Estimated by a model fitted to DFT

Task: estimate the surrogate HSE06 result for a complex of Sr at a La site and a K atom at an interstitial site in hexagonal La2O3.
Answer: binding energy for Sr_La(0) + K_i(+1) → Sr_La–K_i(+1) 0.33 eV

Task: estimate the surrogate hybrid DFT (HSE06) result for N incorporated on the O sublattice paired with the vanadium interstitial in baddeleyite-type hafnia.
Answer: binding energy Eb for N_O•• + vanadiumᵢ••• → (N_O–vanadiumᵢ)••••• (energy released on pairing) -0.82 eV

Q: What does ML-estimated HSE06 give for a single Sc atom replacing In next to a single Ge atom replacing In in cubic InP in F-43m?
A: The binding energy for all-neutral constituents is 0 eV.

Q: What does ML-HSE06 give for La on Zn's site next to S on O's site in zincite (ZnO)?
A: The binding energy (positive if they attract) (La_Zn(+1) + S_O(0) → La_Zn–S_O(+1)) is -0.16 eV.

Q: What does ML-HSE06 give for a complex of one Mn atom in place of a host Ga atom and a single Y atom replacing Ga at nearest-neighbour separation in wurtzite GaN in P63mc?
A: The binding energy for E_F pinned at mid-gap is 0.24 eV.

Task: estimate the ML-predicted HSE06 result for an extra, interstitial cobalt atom beside a vacancy on the oxygen site in MgO in Fm-3m.
Answer: fixed-charge binding energy for v_O(+2) + Co_i(+2) → v_O–Co_i(+4) -1.46 eV

Q: What does ML-HSE06 give for an extra, interstitial F atom beside Cl at a Ge site in diamond-cubic Ge in Fd-3m?
A: The binding energy associated with Cl_Ge(+1) + F_i(-1) → Cl_Ge–F_i(0) is 1.15 eV.

Task: estimate the estimated HSE06 result for a nearest-neighbor pair of substitutional Ca on the Si sublattice and Al replacing a Si atom in α-quartz SiO2.
Answer: binding energy of the complex formed via Al_Si(0) + Ca_Si(0) → Al_Si–Ca_Si(0) 1.92 eV

Task: estimate the surrogate HSE06 result for the Pd_Si-Pt_Si pair in silicon.
Answer: binding energy for E_F pinned at the valence band's top 0.7 eV

Q: What does estimated HSE06 give for F on Si's site next to Ti on C's site in 4H-SiC?
A: The binding energy (positive if they attract) (F_Si(+2) + Ti_C(+1) → F_Si–Ti_C(+3)) is 2.22 eV.

Q: What does surrogate HSE06 give for the C_N-Si_B complex in c-BN?
A: The binding energy with pair and constituents neutral is 5.78 eV.

Task: estimate the estimated HSE06 result for a K_i interstitial beside a Si vacancy in β-Si3N4 in P63/m.
Answer: fixed-charge binding energy (q = +1) 1.45 eV

Q: What does ML-HSE06 give for the first-neighbour pair formed by the Fe-on-Ti substitution and one Be atom in place of a host Ti atom in rutile TiO2 in P42/mnm?
A: The binding energy evaluated at mid-gap is -0.05 eV.

Q: What does estimated HSE06 give for the Ga_Sb-Ti_Ga complex in zinc-blende GaSb?
A: The charge-conserving binding energy for Ga_Sb(-1) + Ti_Ga(+1) → Ga_Sb–Ti_Ga(0) is 0.56 eV.

Q: What does ML-HSE06 give for the Ta_Hf-Ta_Hf pair in Hf0.5Zr0.5O2 in hafnia's polar orthorhombic form, with Hf and Zr in alternate (001) planes?
A: The binding energy (positive if they attract) (Ta_Hf(-3) + Ta_Hf(-3) → Ta_Hf–Ta_Hf(-6)) is -0.67 eV.

Task: estimate the ML-predicted HSE06 result for the nearest-neighbour pair of one Ba atom in place of a host Si atom and an extra O atom between lattice sites in zinc-blende SiGe in F-43m (an ordered alloy).
Answer: energy released by the reaction Ba_Si(-1) + O_i(0) → Ba_Si–O_i(-1) 0.57 eV